Machine-learning estimates for real and hypothetical materials (not simulated directly)

With ML-HSE06 with spin–orbit coupling, we obtain for In0.5Al0.5As/Hg0.1875Cd0.8125S on InP(001) (remark: this method failed a lab check) a hole barrier from the first layer into the second of 0.94 eV.
Calculations on c-BN(001) covered by TiB$_2$ with ML-r2SCAN with HSE06 band edges (remark: this method failed a lab check) yield an electron barrier of 2.59 eV.
With ML-r²SCAN, we obtain for NaLi$_2$CaAsO$_6$ (space group Pc) a static dielectric constant of 8.2.
Calculations on Cu2ScLa (space group P4/mmm) with ML-r²SCAN yield a formation energy of -0.15 eV per atom.
Calculations on Mg$_2$Cr$_2$Co$_3$NiAs$_4$(100) (space group P2$_1$/m) with ML-r²SCAN yield a surface energy of 1.17 J/m².
Calculations on monolayer GaTe in contact with Mg(10$\bar{1}$0) with ML-r2SCAN+rVV10 yield a unrelaxed work of separation of 0.32 J/m².
With ML-r²SCAN, we obtain for a film of crystalline W$_3$Ag on amorphous HfO$_2$, with 4.5 interfacial O atoms per nm² (remark: a learned potential made the glass; this method failed a lab check) an effective work function of 4.37 eV.
Calculations on monolayer HfS$_2$ in contact with ZrTe$_2$ with ML-r2SCAN+rVV10 yield a unrelaxed work of separation of 0.23 J/m².
With ML-r²SCAN, we obtain for BaAgScS$_3$ (space group Cmcm) (remark: without LO-TO splitting) a highest zone-center phonon frequency of 309 cm⁻¹.
Calculations on amorphous Ge27Sb27As14Se32 with ML-HSE (remark: a learned potential made the glass) yield a predicted gap without tail states of 1.47 eV.
Calculations on a neutral boron vacancy defect in Sc$_2$Rh$_5$GeB$_2$ (space group P4/mbm) (in the boron-rich limit) with ML-r²SCAN yield a formation energy of 1.02 eV.
With ML-r²SCAN, we obtain for amorphous Zn39Ge37Si17In7 oxide (remark: a learned potential made the glass) a static dielectric constant of 9.3.
With ML-r2SCAN with HSE06's shift, we obtain for amorphous Ti$_{0.74}$Ba$_{0.17}$Ge$_{0.06}$Si$_{0.03}$O$_{1.83}$ (remark: a learned potential made the glass; this method failed a lab check) a predicted Tauc gap of 4.22 eV.
With ML-HSE06 with spin–orbit coupling, we obtain for Zn$_{0.4375}$Mg$_{0.5625}$S$_{0.5625}$Se$_{0.4375}$/InP (substrate: InP(110)) (remark: this method failed a lab check) a hole barrier from the first layer into the second of -1.05 eV.
With ML-r²SCAN, we obtain for SbPuO$_6$ (space group I4/m) a hole mass of 3.4 m_e.
Calculations on a titanium atom occupying an aluminum lattice site in 2H-AgAlO$_2$ with ML-r2SCAN with HSE06 band edges (remark: further charges may be stable) yield a transition level above valence band (+1/0) of 2.32 eV.